Machine-learning estimates, not calculations

When ZrH₂ (112) (I4/mmm) deposited on RuGa₂ (111) (Fddd) is calculated with ML-predicted r2SCAN+rVV10 (remark: this method failed a lab check: work of separation), the work of separation is 2.3 J/m².
When Cr(110) on MoO2(100) (tugarinovite structure) is calculated with ML-predicted r2SCAN+rVV10 (remark: this method has passed no lab check, and failed one on pairs that react), the work of separation is 2.8 J/m².
We ran ML-predicted r2SCAN+rVV10 on Immm Ti3B4(001) on Im-3m Li(110) and found that its work of separation is 1.7 J/m².
We ran ML-predicted r2SCAN+rVV10 on In (101) (I4/mmm) deposited on Zr (10-10) (P6₃/mmc) and found that its work of separation is 2.5 J/m².
When W (110) (Im-3m) deposited on CrO₂ (101) (P4₂/mnm) is calculated with ML-predicted r2SCAN+rVV10, the work of separation is 3.5 J/m².
When VH₂ (110) (Fm-3m) deposited on TiB₂ (10-12) (P6/mmm) is calculated with ML-predicted r2SCAN+rVV10, the work of separation is 3.8 J/m².
When P63/mmc NbSe2(0001) on C2/m TaSb2(001) is calculated with ML-predicted r2SCAN+rVV10, the work of separation is 1.7 J/m².
When a Na (110)/C49-type TiSi₂ (111) stack is calculated with ML-predicted r2SCAN+rVV10 (remark: this method has passed no lab check, and failed one on pairs that react), the work of separation is 1.2 J/m².
We ran ML-predicted r2SCAN+rVV10 on Cu₂CdSnTe₄ (001) (I-42m) deposited on RuAs₂ (101) (Pnnm) and found that its work of separation is 1.3 J/m².
We ran ML-predicted r2SCAN+rVV10 on TiAlN₂ (110) (P4/mmm) [rock salt (100)] deposited on Pt (100) (Fm-3m) and found that its work of separation is 3.3 J/m².
We ran ML-predicted r2SCAN+rVV10 on P63/mmc Zn(10-10) on Immm Nb3B4(001) and found that its work of separation is 3.3 J/m².
We ran ML-predicted r2SCAN+rVV10 on Y₃Ge₅ (001) (Fdd2) deposited on Pt (110) (Fm-3m) and found that its work of separation is 4.4 J/m².
We ran ML-predicted r2SCAN+rVV10 on PtGe₂ (101) (Pnnm) deposited on NdS (100) (Fm-3m) and found that its work of separation is 1.6 J/m².
When Tm (10-11) (P6₃/mmc) deposited on YSb (100) (Fm-3m) is calculated with ML-predicted r2SCAN+rVV10, the work of separation is 1.8 J/m².
When SrTl (111) (Pm-3m) deposited on PdGa (100) (P2₁3) is calculated with ML-predicted r2SCAN+rVV10, the work of separation is 1.7 J/m².
We ran ML-predicted r2SCAN+rVV10 on Mo (110) (Im-3m) deposited on HgCdTe₂ (112) (P-4m2) [zincblende (110)] (remark: this method failed a lab check: work of separation) and found that its work of separation is 2.1 J/m².